# Predictions of a model fitted to DFT for materials that may not exist (not simulated directly)

When U₄C₃Bi (#194) is calculated with ML-r2SCAN meta-GGA, the rigidity modulus is 54 GPa.